Estimated by a model fitted to DFT

ML-predicted HSE06 gives Si on Hf's site next to W on Hf's site in HfO2 [Pca21] (remark: shallow levels aren't counted) a transition level above valence band (-2/-3) of 5.19 eV.
surrogate HSE06 gives B_Zr–Y_Zr in monoclinic zirconium(IV) oxide [P2₁/c] (remark: shallow levels aren't counted) a transition level above valence band (0/-2) of 1.42 eV.